Task: estimate the ML-r²SCAN result for ZnPt₂Mn (P4/mmm).
Answer: phonon-limited resistivity at 300 K 8.8 μΩ cm

Q: What does ML-r²SCAN give for PtNb (P6₃/mmc)?
A: The phonon-limited resistivity at 300 K is 21.1 μΩ cm.

Q: What does ML-r²SCAN give for Ba₃Y₄B₆Ir₂ (Pmn2₁)?
A: The phonon-limited resistivity at 300 K is 112 μΩ cm.

Q: What does ML-r²SCAN give for Hf42Th6Mn7CoAs16 (P-62m)?
A: The phonon-limited resistivity at 300 K is 134 μΩ cm.

Q: What does ML-r²SCAN give for W₃N (P6̄m2)?
A: The phonon-limited resistivity at 300 K is 16.1 μΩ cm.

Q: What does ML-r²SCAN give for TiScN₂ (R3̄m)?
A: The phonon-limited resistivity at 300 K is 16.0 μΩ cm.

Q: What does ML-PBEsol + SOC give for Ag₅Y₄Ba (P4/mmm)?
A: The phonon-limited resistivity at 300 K is 31.2 μΩ cm.

Q: What does ML-r²SCAN give for Te₆O (P1̄)?
A: The phonon-limited resistivity at 300 K is 67 μΩ cm.

Task: estimate the ML-GGA-PBEsol result for Rh₃Ni₄Cu₄Sc₃Y (P3m1).
Answer: phonon-limited resistivity at 300 K 29.4 μΩ cm

Task: estimate the ML-GGA-PBEsol result for ZrHoB₄ (P6/mmm).
Answer: phonon-limited resistivity at 300 K 7.9 μΩ cm

Task: estimate the ML-r²SCAN result for CuIr₂HfMg₂ (P4/mmm).
Answer: phonon-limited resistivity at 300 K 9.5 μΩ cm

Q: What does ML-r²SCAN give for PtV₆Sb (Pm3̄)?
A: The phonon-limited resistivity at 300 K is 152 μΩ cm.

Task: estimate the ML-GGA-PBEsol result for NdMg₄Ge₆Ir₉ (Pmn2₁).
Answer: phonon-limited resistivity at 300 K 45.5 μΩ cm

Task: estimate the ML-GGA-PBEsol result for Ti₇BaSi₈P₈ (I4mm).
Answer: phonon-limited resistivity at 300 K 28.4 μΩ cm

Task: estimate the ML-PBEsol + SOC result for Ru₃Tc (Pmm2).
Answer: phonon-limited resistivity at 300 K 11.7 μΩ cm

Q: What does ML-r²SCAN give for Mo₂Sn₃La₃O₇ (Pmm2)?
A: The phonon-limited resistivity at 300 K is 31.4 μΩ cm.